{"formula": "Ag6CuRh", "sg": "P4/m, no. 83", "xc": "ML-DFT-r2SCAN", "−ε1/ε2 at 633 nm": 0.7}
{"formula": "CoNi2Ba", "sg": "R-3m, no. 166", "xc": "ML-DFT-r2SCAN", "Re εr at 633 nm wavelength": -2}
{"formula": "Ba3SiHgTe4S2", "sg": "P-1", "case": "at 300 K", "xc": "ML-r2SCAN+rVV10", "constant-volume volumetric heat capacity ρc_v [MJ/(m³ K)]": 1.2}
{"formula": "BaTeSe3", "sg": "Pnma", "xc": "ML-r2SCAN+rVV10 shifted to the HSE06 gap", "real part of the refractive index for E ∥ c at 589 nm": 3.5}
{"formula": "CuErSrO3", "sg": "Cmcm, no. 63", "xc": "ML-DFT-r2SCAN", "bulk modulus (K) [GPa]": 93}
{"formula": "silver selenide", "sg": "C2/m, no. 12", "xc": "ML-r2SCAN with spin–orbit coupling", "r²SCAN bandgap including SOC [eV]": 0.2}
{"formula": "BiZn4Ho4As3", "sg": "F-43m, no. 216", "xc": "ML-DFT-r2SCAN", "density of electronic states at εF [per eV per atom]": 0.19}
{"formula": "Cr2TiTe4", "sg": "Cm", "xc": "ML-DFT-r2SCAN", "formation energy with SOC [eV per atom]": -0.6}
{"formula": "TiHfSbAs", "sg": "P-6m2, no. 187", "xc": "ML-DFT-r2SCAN", "atomic volume [Å3/atom]": 20}
{"formula": "CrSm3B4", "sg": "I4_1/acd, no. 142", "xc": "ML-DFT-r2SCAN", "C33 [GPa]": 153}
{"formula": "V2MnFeGa2Al2", "sg": "P-4m2", "xc": "ML-DFT-r2SCAN", "cohesive energy with SOC [eV per atom]": 4.0}
{"formula": "C2H7N7O", "sg": "I4/mcm", "xc": "ML-DFT-r2SCAN", "C44 [GPa]": 8}
{"formula": "MgScFeO4", "sg": "C2/m", "case": "at 300 K", "xc": "ML-r2SCAN+U", "percentage of lattice thermal conductivity from wave-like tunnelling": 2}
{"formula": "amorphous Hf70Ca30 oxynitride with 20% N", "xc": "ML-r2SCAN+rVV10", "remark": "a learned potential made the glass", "mean bond distance [angstrom]": 2.20}
{"formula": "Fm-3m ZrN(100) on P21/c Mg3P2O8(011)", "xc": "ML-r2SCAN+rVV10", "shortest nearest-neighbour distance across the interface [angstrom]": 2.2}
{"formula": "Pt9Ca2La", "sg": "R-3m, no. 166", "xc": "ML-DFT-r2SCAN", "intensity reflection coefficient at 633 nm [%]": 64}
{"formula": "Sr3Ba3O16", "sg": "Pmmm, no. 47", "xc": "ML-r2SCANh", "estimated direct band gap [eV]": 2.2}
{"formula": "ZrNbSe4", "sg": "C2/m", "xc": "ML-r2SCAN+rVV10", "optical absorption per unit volume of a small spherical particle in water between 400 and 700 nm [μm²/μm³]": 17}
{"formula": "Fm-3m K2PdCl6(110) on Fm-3m MgO(100)", "xc": "ML-r2SCAN+rVV10", "interface dipole [eV]": 0.8}
{"formula": "TiAu2Si", "sg": "Fm-3m", "xc": "ML-DFT-r2SCAN", "optical absorption per unit volume of a small spherical particle in water between 700 and 1350 nm [μm²/μm³]": 5.4}
{"formula": "BaHg2SiSeS3", "sg": "P1", "xc": "ML-DFT-r2SCAN", "max. e31,f (clamped film) [C/m2]": 0.4}
{"formula": "Mg13Ru14O42", "sg": "P-1", "xc": "ML-DFT-r2SCAN", "transverse acoustic velocity [km/s]": 3.8}
{"formula": "CoIr4Y2Si3", "sg": "P-4m2, no. 115", "xc": "ML-DFT-r2SCAN", "product of resistivity and mean free path [×10⁻¹⁶ Ω m²]": 24}
{"formula": "In4Mg3Ca", "sg": "P4/mmm, no. 123", "xc": "ML-DFT-r2SCAN", "intensity reflection coefficient at 550 nm [%]": 77}